Surrogate-model predictions (not first-principles results):

When an Y-site vacancy in silver yttrium selenide AgYSe₂ (space group P3̄m1, no. 164) (optimal growth conditions for forming the defect) is calculated with ML-r2SCAN with HSE06 band edges (remark: further charges may be stable), the defect formation energy at mid-gap is 0.48 eV.
We ran ML-r2SCAN with HSE06 band edges on the H interstitial in BeGeN₂ (space group Pna2₁, no. 33) (optimal growth conditions for forming the defect) (remark: further charges may be stable) and found that its defect formation energy at mid-gap is 2.34 eV.
When a C-for-O substitution in lead titanium oxide PbTi₃O₇ (space group P2₁/m, no. 11) (optimal growth conditions for forming the defect) is calculated with ML-r2SCAN with HSE06 band edges (remark: further charges may be stable), the defect formation energy at mid-gap is 3.56 eV.
We ran ML-r2SCAN with HSE06 band edges on an I-for-P substitution in strontium aluminum phosphide SrAl₂P₂ (space group P2/m, no. 10) (optimal growth conditions for forming the defect) (remark: further charges may be stable) and found that its defect formation energy at mid-gap is 2.18 eV.
When Zn vacancy in BeZn4S5 (space group Fd-3) (in the growth that favours it most) is calculated with ML-r2SCAN+rVV10 with HSE06 band edges (remark: further charges may be stable), the defect formation energy at mid-gap is 0.43 eV.
When a F-for-O substitution in Al₂Ge₂O₇ (space group C2/c, no. 15) (optimal growth conditions for forming the defect) is calculated with ML-r2SCAN with HSE06 band edges (remark: further charges may be stable), the defect formation energy at mid-gap is 0.61 eV.
We ran an ML model of the study of a defect (r2SCAN, against HSE06's band edges) on the Zn interstitial in barium tantalum oxide Ba₂Ta₂O₇ (space group Cmcm, no. 63) (remark: further charges may be stable) and found that its formation energy of the defect with the Fermi level at mid-gap, under growth conditions that favour it is -1.82 eV.
We ran ML-r2SCAN with HSE06 band edges on the H interstitial in ordered Ge₀.₄₃₇₅Si₀.₅₆₂₅ (space group Pm, no. 6) (optimal growth conditions for forming the defect) (remark: further charges may be stable) and found that its defect formation energy at mid-gap is 2.11 eV.
We ran ML-r2SCAN with HSE06 band edges on a La-site vacancy in La₂SiO₄ (space group P1̄, no. 2) (optimal growth conditions for forming the defect) (remark: further charges may be stable) and found that its defect formation energy at mid-gap is 1.07 eV.
We ran ML-r2SCAN+rVV10 with HSE06 band edges on a Zn-for-Ga substitution in Ba₂GaGeN (space group P2₁/m, no. 11) (optimal growth conditions for forming the defect) (remark: further charges may be stable) and found that its defect formation energy at mid-gap is 0.71 eV.
We ran an ML model of the study of a defect (r2SCAN, against HSE06's band edges) on the Zn interstitial in Ba₂GeO₄ (space group Pnma, no. 62) (remark: further charges may be stable) and found that its formation energy of the defect with the Fermi level at mid-gap, under growth conditions that favour it is 1.98 eV.
When an O self-interstitial in barium strontium niobium oxide Ba₃SrNb₂O₉ (space group P6₃/mmc, no. 194) (optimal growth conditions for forming the defect) is calculated with ML-r2SCAN with HSE06 band edges (remark: further charges may be stable), the defect formation energy at mid-gap is 1.08 eV.
We ran ML-r2SCAN with HSE06 band edges on Mn on Sb's site in Sr3Al3Ge2SbO14 (space group P321) (in the growth that favours it most) (remark: further charges may be stable) and found that its defect formation energy at mid-gap is 0.60 eV.
When the H interstitial in CoPSe (space group P2₁/c, no. 14) (optimal growth conditions for forming the defect) is calculated with ML-r2SCAN+rVV10 with HSE06 band edges (remark: further charges may be stable), the defect formation energy at mid-gap is 1.69 eV.
We ran an ML model of the study of a defect (r2SCAN+rVV10, against HSE06's band edges) on a Ta-for-Mo substitution in hafnium molybdenum oxide HfMo₂O₈ (space group P3̄1c, no. 163) (remark: further charges may be stable) and found that its formation energy of the defect with the Fermi level at mid-gap, under growth conditions that favour it is 1.94 eV.
We ran ML-r2SCAN with HSE06 band edges on a F-site vacancy in TmWS₄F (space group C2/m, no. 12) (optimal growth conditions for forming the defect) (remark: further charges may be stable) and found that its defect formation energy at mid-gap is 0.55 eV.